Estimated by a model fitted to DFT

estimated r2SCAN+rVV10 gives cubic Sc$_3$InN(110) on top of rhombohedral CaCN$_2$(01$\bar{1}$2) (remark: this method failed a lab check: work of separation) a work of separation (WoS) of 1.3 J/m2.
estimated r2SCAN+rVV10 predicts that tetragonal Bi$_2$O$_2$Se(103) on top of orthorhombic LaAsTe(001) has a work of separation (WoS) of 1 J/m2.
estimated r2SCAN+rVV10 predicts that fcc Pd(110) on top of tetragonal Ba$_2$ZrO$_4$(001) (remark: this method failed a lab check: work of separation) has a work of separation (WoS) of 1.2 J/m2.
estimated r2SCAN+rVV10 predicts that P6/mmm LaZn5(10-10) on P63mc GaN(10-10) (remark: this method failed a lab check: work of separation) has a work of separation (WoS) of 2.6 J/m2.
estimated r2SCAN+rVV10 predicts that fcc Pd(110) on top of orthorhombic Sr$_3$Sn$_2$O$_7$(100) (remark: this method failed a lab check: work of separation) has a work of separation (WoS) of 1.2 J/m2.
estimated r2SCAN+rVV10 predicts that Pd(111) in contact with ZnAl$_2$O$_4$(001) (remark: this method failed a lab check: a work of adhesion's change between two substrates) has an interfacial cleavage energy of 1.1 J/m2.
estimated r2SCAN+rVV10 predicts that cubic LaPb$_3$(100) on top of cubic LaRu$_2$(100) has a work of separation (WoS) of 2 J/m2.
estimated r2SCAN+rVV10 gives Fm-3m VN(100) on Cc Cu2SiS3(010) (remark: this method failed a lab check: work of separation) a work of separation (WoS) of 0.8 J/m2.
estimated r2SCAN+rVV10 predicts that pyrochlore Bi$_2$Ru$_2$O$_7$(111) on top of trigonal Ag$_2$F(01$\bar{1}$1) has a work of separation (WoS) of 1.3 J/m2.
estimated r2SCAN+rVV10 predicts that cubic LuMg(111) on top of hexagonal BeO(0001)A (remark: this method failed a lab check: work of separation) has a work of separation (WoS) of 2.7 J/m2.
estimated r2SCAN+rVV10 predicts that F-43m NiMnSb(110) on F-43m TiPtGe(100) (remark: this method failed a lab check: work of separation) has a work of separation (WoS) of 2.4 J/m2.
estimated r2SCAN+rVV10 predicts that tetragonal HfH$_2$(101) on top of CsCl-type TmTl(110) has a work of separation (WoS) of 1.9 J/m2.
estimated r2SCAN+rVV10 gives bcc Mo(100) on top of cubic ZrMo$_2$(111) a work of separation (WoS) of 5.2 J/m2.
estimated r2SCAN+rVV10 predicts that cubic CoSi(110) on top of hexagonal Na$_3$P(0001) (remark: this method failed a lab check: work of separation) has a work of separation (WoS) of 1.1 J/m2.
estimated r2SCAN+rVV10 gives hexagonal WB$_2$(0001) on top of orthorhombic RuB$_2$(100) a work of separation (WoS) of 5.2 J/m2.
estimated r2SCAN+rVV10 predicts that Pbam Ru5Si3(100) on P63/mmc Co(10-10) has a work of separation (WoS) of 4.5 J/m2.
estimated r2SCAN+rVV10 gives orthorhombic Nb$_5$B$_6$(010) on top of hexagonal AlN(10$\bar{1}$0) (remark: this method failed a lab check: work of separation) a work of separation (WoS) of 2.9 J/m2.
estimated r2SCAN+rVV10 predicts that tetragonal PdHg(101) on top of monoclinic ZrS$_3$(001) (remark: this method failed a lab check: work of separation) has a work of separation (WoS) of 0.5 J/m2.
estimated r2SCAN+rVV10 predicts that Nb(110) in contact with Ti-terminated PbTiO$_3$(100) (remark: this method failed a lab check: a work of adhesion's change between two substrates) has an interfacial cleavage energy of 2.5 J/m2.
estimated r2SCAN+rVV10 predicts that hexagonal ZrNi$_3$(0001) on top of orthorhombic CaAg(010) has a work of separation (WoS) of 2.4 J/m2.
estimated r2SCAN+rVV10 predicts that R-3c InBO3(10-11) on Cmcm Ca3VN3(100) has a work of separation (WoS) of 2.1 J/m2.
estimated r2SCAN+rVV10 predicts that P63/mmc AlTi4N3(0001) on Pm-3n W(111) has a work of separation (WoS) of 5 J/m2.
estimated r2SCAN+rVV10 predicts that tetragonal Nb$_5$Te$_4$(110) on top of cubic ZrN(100) has a work of separation (WoS) of 1.1 J/m2.
estimated r2SCAN+rVV10 gives tetragonal Ta$_2$B(211) on top of hexagonal LaGa$_2$(10$\bar{1}$2) a work of separation (WoS) of 2.9 J/m2.